Machine-learning estimates, not calculations

film of orthorhombic TaVO5(100) on trigonal SrMg2As2(10-11) by estimated r2SCAN+rVV10 → work of separation W_sep 0.61 J/m2
film of rhombohedral Ga2O3(01-12) on cubic Sc4C3(100) by estimated r2SCAN+rVV10 → work of separation W_sep 2.81 J/m2
Fm-3m Pt(100) on Fm-3m Cs2SnCl6(100) by estimated r2SCAN+rVV10 (remark: this method failed a lab check: work of separation) → work of separation W_sep 0.41 J/m2
BiOCl(001) (matlockite type)/Re(0001) interface by estimated r2SCAN+rVV10 (remark: this method failed a lab check: a work of adhesion's change between two substrates) → work of separation W_sep 0.46 J/m2